Machine-learning estimates, not calculations

2H-WS2 (P63/mmc), complex of an interstitial Li atom and the Si_S substitutional defect at nearest-neighbour separation by ML-HSE06 (remark: shallow levels aren't counted) -> transition level below conduction band (0/-1) 0.87 eV